Ba3CaUTa2O12 in P-1 by ML-r2SCAN meta-GGA → bulk modulus 122 GPa
tantalum niobium zinc oxide Ta3Nb3Zn5O20 in P21 by ML-r²SCAN+rVV10 → formation energy -2.6 eV/atom
magnesium beryllium sulfide Mg3BeS4 in P-43m by ML-r²SCANh → static dielectric constant 7
zirconium telluride Zr2Te3 in R-3c, (10-11) face by ML-RPBE → work function 4.1 eV
barium magnesium tin telluride Ba3MgSnTe5 in P3m1 by ML-r2SCAN meta-GGA → formation energy -1.5 eV/atom
Bi2Ge2O7 in P21/c by ML-r2SCAN meta-GGA → bulk modulus 59 GPa
Ta3Nb3Au intermetallic in P-1, (11-2) face by an ML model of the study of adsorption in HSE06+D4 (starting from r²SCAN's structures) → adsorption energy of H by HSE06+D4 -1.3 eV
MgCu5Zn2 in P4/mmm by ML-r2SCAN meta-GGA → bulk modulus 122 GPa
CaSn5O11 in Cmcm, (130) surface by ML-r2SCAN meta-GGA → ionization potential 6.4 eV
Rb2Tl4Hg12Ge4Mo2O33 in Amm2 by ML-r2SCAN meta-GGA → electron effective mass 0.4 m_e
BiScO3/KNb0.75Sb0.25O3, (001) orientation, at the in-plane lattice constant of PrScO3 by an ML model of a dielectric-dependent hybrid with spin–orbit coupling (remark: this method failed a lab check) → hole barrier from the first layer into the second 0.8 eV
NaSbO3/LaGaO3, (001) orientation, at the in-plane lattice constant of NdGaO3 by an ML model of a dielectric-dependent hybrid with spin–orbit coupling (remark: this method failed a lab check) → hole barrier from the first layer into the second -0.8 eV
gold thallium yttrium selenide AuTl2YSe4 in I-42m, antisite Tl on the Au sublattice (Tl_{Au}) by ML-r²SCAN with HSE06 band edges (remark: further charges may be stable) → transition level above valence band (+1/0) 0.2 eV
potassium lanthanum ruthenium hydride KLaRuH6 in F-43m, (100) face, from the bulk band edges by ML-HSE06 hybrid DFT → ionization potential 5.0 eV
praseodymium nickel germanide PrNiGe in I41md, neutral Ge vacancy (V_{Ge}), Ge-rich chemical potentials by ML-r2SCAN meta-GGA → formation energy 2.7 eV
Ir2SnSb in Pmc21 by ML-r2SCAN meta-GGA → plasma frequency 3.9 eV
amorphous Ge37Te30Se24S9 by ML-r²SCAN+rVV10 (remark: a learned potential made the glass) → density 4.7 g/cm³
SnFeO2F in P4mm by ML-r2SCAN meta-GGA → estimated band gap 1.1 eV
amorphous Si45C55 (density 2.352 g/cm³) by ML-r²SCAN+rVV10 (remark: a learned potential made the glass) → Young's modulus 198 GPa
CsKPo4 in P4/mmm by ML-r2SCAN meta-GGA → formation energy -0.6 eV/atom
P4/mmm NbRu(101) on Pnnm FeAs2(010) by ML-r²SCAN+rVV10 (remark: this method failed a lab check) → work of separation 3.0 J/m²
Sc12GeAs4Se4S6 in I-4 by ML-r²SCAN+D4 → shear modulus 52 GPa
lithium manganese oxide Li8MnO6 in R-3, temperature: 300 K by ML-r²SCAN+U → isotopically pure lattice thermal conductivity 7 W/(m K)
lutetium scandium nickel silicide Lu5Sc5Ni8Si20 in Amm2, (010) face by ML-r2SCAN meta-GGA → adsorption energy of H by r2SCAN -0.7 eV
amorphous 57.5Al2O3-22TeO2-20.5WO3 (mol%) by ML-r²SCAN+rVV10 (remark: a learned potential made the glass) → formation energy -2.7 eV/atom
AgTaO3/PbTiO3 on NdScO3(001) by an ML model of a dielectric-dependent hybrid with spin–orbit coupling (remark: this method failed a lab check) → hole barrier from the first layer into the second -0.5 eV
amorphous Nb83Y17 oxide by ML-r²SCAN+rVV10 (remark: a learned potential made the glass) → formation energy -3.0 eV/atom
Sr0.5Ca0.5Zr0.25Ti0.75O3/PbZrO3 on KTaO3(001) by an ML model of a dielectric-dependent hybrid with spin–orbit coupling (remark: this method failed a lab check) → hole barrier from the first layer into the second -0.9 eV
Cd(0001)/Hf-ended HfB2(0001) (aluminium diboride structure) interface by ML-r²SCAN+rVV10 (remark: this method failed a lab check) → work of separation 2.8 J/m²
MgBr2(0001) [P-3m1] grown on SrY2O4(001) [Pnma] by ML-r²SCAN+rVV10 (remark: this method failed a lab check) → work of separation 0.3 J/m²
Ni3La intermetallic in Pm-3m, (111) face by ML-r2SCAN meta-GGA → adsorption energy of F by r2SCAN -1.9 eV
LaFe2SnO6 in P1 by ML-r²SCAN+U and HSE06 → electronic permittivity 4.6